ML-DFT (r2SCAN) predicts that amorphous W53Hf47 oxide (remark: a learned potential made the glass) has a low-frequency dielectric constant of 12.2. ML-hybrid DFT (HSE06) gives C incorporated on the Sb sublattice (CSb) in Ag1 Sb1 Sr1 in Pnma, no. 62 (remark: further charges may be stable) an acceptor ionization energy (0/-1) of 0.00 eV.